Machine-learning estimates, not calculations

Crystal	Symmetry	System	Method	Remark	Result
Ge	Fd-3m	Cr migration by the interstitial mechanism, diamond-cubic, charge +2	surrogate r2SCAN	-	migration barrier 0.58 eV
monoclinic HfO<sub>2</sub>	-	substitutional Al on the Hf site neighboring the Hf vacancy	ML-estimated HSE06	-	binding energy of the complex for E<sub>F</sub> at midgap (isolated defects minus complex) -0.01 eV
HfSiO4	I41/amd	S migration by the vacancy mechanism, zircon-type, on O's site, paired with a vacancy of O, charge -2	estimated r2SCAN	-	migration barrier 4.41 eV
zinc-blende SiGe	F-43m	In on Si's site next to interstitial Ni, an ordered alloy	estimated HSE06	-	binding energy of the complex for In<sub>Si</sub><sup>-</sup> + Ni<sub>i</sub><sup>+</sup> + h⁺ -> (In<sub>Si</sub>-Ni<sub>i</sub>)<sup>+</sup> (isolated defects minus complex) 0.49 eV
alpha-Al<sub>2</sub>O<sub>3</sub>	R-3c, no. 167	substitutional Ag on the Al site neighboring a H interstitial defect	ML-HSE06	shallow levels aren't counted	(-/3-) charge transition level above the VBM 6.47 eV
4H-SiC	P6<sub>3</sub>mc, no. 186	substitutional Ag on the C site neighboring substitutional Ge on the Si site	ML-HSE06	shallow levels aren't counted	(-/2-) charge transition level above the VBM 2.22 eV
wurtzite AlN	P63mc	C on N's site next to interstitial vanadium (V, which isn't a vacancy)	ML-predicted HSE06	-	binding energy of the complex for C<sub>N</sub><sup>-</sup> + vanadium<sub>i</sub><sup>+</sup> -> (C<sub>N</sub>-vanadium<sub>i</sub>)<sup>0</sup> (isolated defects minus complex) 1.31 eV
diamond cubic Si	Fd-3m, no. 227	Pt substitutional neighboring a vanadium substitutional	surrogate HSE06	shallow levels aren't counted	(+/0) charge transition level above the VBM 0.39 eV
GaP	F-43m, no. 216	Mo<sub>i</sub> migration, zinc-blende, 2+ charge state	ML-r2SCAN	-	migration barrier 1.29 eV
wurtzite GaN	P63mc	Cl on N's site next to interstitial F	ML-HSE06	-	binding energy of the complex for Cl<sub>N</sub><sup>2+</sup> + F<sub>i</sub><sup>-</sup> -> (Cl<sub>N</sub>-F<sub>i</sub>)<sup>+</sup> (isolated defects minus complex) 1.39 eV
h-BN	-	substitutional F on the N site neighboring substitutional Zr on the B site	surrogate HSE06	-	binding energy of the complex for F<sub>N</sub><sup>2+</sup> + Zr<sub>B</sub><sup>+</sup> -> (F<sub>N</sub>-Zr<sub>B</sub>)<sup>3+</sup> (isolated defects minus complex) -0.27 eV
ordered Hf<sub>0.5</sub>Zr<sub>0.5</sub>O<sub>2</sub>	Pc, no. 7	substitutional B on the Hf site neighboring substitutional In on the Zr site, an ordered alloy	estimated HSE06	shallow levels aren't counted	(+/0) charge transition level above the VBM 0.76 eV